Estimates, from a fitted model

ML-estimated band-gap energy [electronvolts]:
Na2YBiI8: 2.24
strontium hafnium selenide (SrHfSe₃): 1.51
Ba₃In₁.₈Al₀.₂P₄: 1.31
Sr₂ZnO₃: 4.15
Zn0.46Mg0.54Se: 3.40
Gd(SeO₃)F: 5.09
CdSO₂: 3.43
DySe₁.₉S₀.₁: 1.15
Mg₃Zn₉Ge₂Te₁₄: 1.84
Er4Ta7Sb3O31: 4.01
LiPbCO3F: 4.48
Li4.5Na1.5AsS5I (Cc): 2.56
SrCl₁.₈₈I₀.₁₂: 6.97
Sr₇B₄S₁₃ (C2/c): 3.21
In₀.₀₈Bi₁.₉₂Se₃: 0.54
Cs₃Bi₁.₄₉Sb₀.₅₁Br₉: 2.46